Rough figures, taken from calculations and perturbed at random

approximate hybrid DFT (HSE06) predicts that Cu_i migration in cubic boron arsenide [F-43m, no. 216] (zinc-blende, q=+1) has a three-dimensional migration energy of 1.21 eV.

approximate hybrid DFT (HSE06) predicts that C on O's site next to Zn on Ga's site in beta-Ga2O3 [C2/m] has a transition level ε(2−/−) measured from the VBM of 4.32 eV.

approximate hybrid DFT (HSE06) predicts that a nitrogen–boron divacancy in cubic boron nitride [F-43m, no. 216] has a transition level ε(0/+) measured from the VBM of 1.98 eV.

approximate hybrid DFT (HSE06) gives Ge on La's site next to Ge on La's site in hexagonal La2O3 [P-3m1] (remark: the host may rearrange around Ge_La–Ge_La(+3)) a transition level ε(2+/3+) measured from the VBM of 0.18 eV.